Y3V7Zn2Co4Mo (space group C2/m); ML-DFT-r2SCAN; ε_2^inter(1 eV): 41
BaAuAl (space group C2/m); ML-DFT-r2SCAN; dip reflectance: 42 %
SbPd8Si2 (space group C2/m); ML-DFT-r2SCAN; C13: 127 GPa
Hf3InCu21Ag7 (space group Cmcm); ML-DFT-r2SCAN; electronic DOS at the Fermi energy: 0.37 per eV per atom